Values estimated by a neural network for possibly hypothetical materials (not calculations):

ML-r²SCAN run on intermetallic CaMgZn₄ (F-43m, No. 216) finished: resistivity ρ at 300 K = 13.1 μΩ cm
ML-r²SCAN run on La₅PdTe₄ (lanthanum palladium telluride) (I4/m, No. 87) finished: resistivity ρ at 300 K = 112 μΩ cm
ML-PBEsol with spin–orbit coupling run on intermetallic MoSr (P4/nmm, No. 129) finished: resistivity ρ at 300 K = 28.4 μΩ cm
ML-r²SCAN run on Sc₃Pd₂Si₄ (scandium palladium silicide) (C2/m, No. 12) finished: resistivity ρ at 300 K = 48 μΩ cm
ML-r²SCAN run on Zr3Ti2C5 (C2/m) finished: resistivity ρ at 300 K = 18.0 μΩ cm
ML-GGA-PBEsol run on NiLa₂PN (P2₁/m, No. 11) finished: resistivity ρ at 300 K = 94 μΩ cm
ML-GGA-PBEsol run on intermetallic Fe₃CuAl₄ (I4/mmm, No. 139) finished: resistivity ρ at 300 K = 27.6 μΩ cm
ML-r²SCAN run on Bi3Pt4Ga4 (I-43m) finished: resistivity ρ at 300 K = 54 μΩ cm
ML-r²SCAN run on Sc3Ti2C4N (P42/m) finished: resistivity ρ at 300 K = 40.2 μΩ cm
ML-PBEsol with spin–orbit coupling run on La2GeS5 (Pbam) finished: resistivity ρ at 300 K = 89 μΩ cm
ML-r²SCAN run on intermetallic DySc₂Ru₂Ir (P4/mmm, No. 123) finished: resistivity ρ at 300 K = 5.4 μΩ cm
ML-GGA-PBEsol run on Ca₄V₂CoC (calcium vanadium cobalt carbide) (P-1, No. 2) finished: resistivity ρ at 300 K = 55 μΩ cm
ML-r²SCAN run on intermetallic Cu₂In₃Sn (Fmm2, No. 42) finished: resistivity ρ at 300 K = 11.0 μΩ cm
ML-r²SCAN run on intermetallic Na₂Li₂Sn₃Rh₅ (P-3m1, No. 164) finished: resistivity ρ at 300 K = 17.3 μΩ cm
ML-r²SCAN run on intermetallic Y₃Cu₂Ga (P4/mmm, No. 123) finished: resistivity ρ at 300 K = 40.0 μΩ cm
ML-GGA-PBEsol run on intermetallic LaRuZn₁₁ (P4/mmm, No. 123) finished: resistivity ρ at 300 K = 32.3 μΩ cm
ML-r²SCAN run on Zr₃Cu₄Ge₄ (zirconium copper germanide) (P3m1, No. 156) finished: resistivity ρ at 300 K = 59 μΩ cm
ML-r²SCAN run on intermetallic Ba₄Cu₃Au (Pmm2, No. 25) finished: resistivity ρ at 300 K = 41.1 μΩ cm
ML-r²SCAN run on Y₆CO₃N₂ (C2/m, No. 12) finished: resistivity ρ at 300 K = 15.5 μΩ cm
ML-r²SCAN run on Nb3Cr3B4 (Pbcn) finished: resistivity ρ at 300 K = 46.1 μΩ cm
ML-GGA-PBEsol run on CsCa₂Mg₃H₉ (cesium calcium magnesium hydride) (P-3m1, No. 164) finished: resistivity ρ at 300 K = 20.3 μΩ cm
ML-GGA-PBEsol run on SrCuGa3 (I4mm) finished: resistivity ρ at 300 K = 12.2 μΩ cm
ML-r²SCAN run on intermetallic BaLaPt₂Zn₂ (P-3m1, No. 164) finished: resistivity ρ at 300 K = 41.7 μΩ cm
ML-r²SCAN run on ErCo₄B (erbium cobalt boride) (P6/mmm, No. 191) finished: resistivity ρ at 300 K = 32.1 μΩ cm
ML-r²SCAN run on La2SiC (P1) finished: resistivity ρ at 300 K = 153 μΩ cm
ML-r²SCAN run on intermetallic Sc₄MgGa₃ (R-3m, No. 166) finished: resistivity ρ at 300 K = 43.5 μΩ cm
ML-r²SCAN run on CoCu4Ni4Au (C2/m) finished: resistivity ρ at 300 K = 5.1 μΩ cm
ML-PBEsol with spin–orbit coupling run on Ta₆YC₃S₆ (C2/m, No. 12) finished: resistivity ρ at 300 K = 57 μΩ cm
ML-PBEsol with spin–orbit coupling run on Pd5Pt2 (C2/m) finished: resistivity ρ at 300 K = 15.2 μΩ cm
ML-GGA-PBEsol run on AuPtSi (Pnma) finished: resistivity ρ at 300 K = 25.3 μΩ cm
ML-r²SCAN run on Mg5Ir3O12 (P-62m) finished: resistivity ρ at 300 K = 98 μΩ cm
ML-r²SCAN run on SnCaTeSe (P4/mmm, No. 123) finished: resistivity ρ at 300 K = 49 μΩ cm